Estimates for ideal, clean interfaces

ML-estimated r2SCAN+rVV10 gives an orthorhombic K$_{2}$PtS$_{2}$(011)/cubic PbS(100) junction a work of separation W$_{sep}$ of 0.38 J m-2.
ML-estimated r2SCAN+rVV10 predicts that Pd(111) bonded to SiO$_{2}$(100) (rutile type) (remark: this method failed a lab check: a work of adhesion's change between two substrates) has a work of separation W$_{sep}$ of 0.5 J m-2.
ML-estimated r2SCAN+rVV10 gives a cubic LuMg(100)/hexagonal NbB$_{2}$(0001) junction a work of separation W$_{sep}$ of 4.69 J m-2.
ML-estimated r2SCAN+rVV10 gives a body-centered tetragonal In(001)/cubic FeNi$_{3}$(100) junction a work of separation W$_{sep}$ of 2.72 J m-2.
ML-estimated r2SCAN+rVV10 predicts that Fm-3m ScSb(100) on P4/mmm Ba2Nb5O9(001) has a work of separation W$_{sep}$ of 1.14 J m-2.
ML-estimated r2SCAN+rVV10 gives a tetragonal FePd(101)/TaN(10-10) (P-6m2) junction a work of separation W$_{sep}$ of 2.2 J m-2.
ML-estimated r2SCAN+rVV10 gives a tetragonal Hf$_{5}$Te$_{4}$(110)/orthorhombic MoO$_{3}$(100) junction (remark: this method failed a lab check: work of separation) a work of separation W$_{sep}$ of 1.4 J m-2.
ML-estimated r2SCAN+rVV10 gives a hexagonal AlB$_{2}$(10-11)/cubic Ir(111) junction a work of separation W$_{sep}$ of 4.17 J m-2.
ML-estimated r2SCAN+rVV10 predicts that a tetragonal TiAl$_{3}$(112)/B2 ErMg(110) junction has a work of separation W$_{sep}$ of 2.42 J m-2.
ML-estimated r2SCAN+rVV10 gives Pm-3m PdCu3(100) on I4mm Pb2ZrTiO6(110) [perovskite (100)] (remark: this method failed a lab check: work of separation) a work of separation W$_{sep}$ of 1.49 J m-2.
ML-estimated r2SCAN+rVV10 predicts that Pm-3m LaSn3(110) on Fm-3m LaTe(100) has a work of separation W$_{sep}$ of 1.1 J m-2.
ML-estimated r2SCAN+rVV10 gives I4/mcm Zr2Si(101) on Fm-3m CsF(100) (remark: this method failed a lab check: work of separation) a work of separation W$_{sep}$ of 0.92 J m-2.
ML-estimated r2SCAN+rVV10 predicts that a rhombohedral Ba$_{2}$BiSbO$_{6}$(01-12)/rock-salt KF(100) junction has a work of separation W$_{sep}$ of 0.49 J m-2.
ML-estimated r2SCAN+rVV10 predicts that Fm-3m NbN(100) on Pm-3m TiRe(100) has a work of separation W$_{sep}$ of 6.7 J m-2.
ML-estimated r2SCAN+rVV10 predicts that a cubic Ir(110)/mullite-type Bi$_{2}$Al$_{4}$O$_{9}$(100) junction (remark: this method failed a lab check: work of separation) has a work of separation W$_{sep}$ of 0.75 J m-2.
ML-estimated r2SCAN+rVV10 gives an orthorhombic CrB(021)/L12 HfIr$_{3}$(110) junction a work of separation W$_{sep}$ of 6.9 J m-2.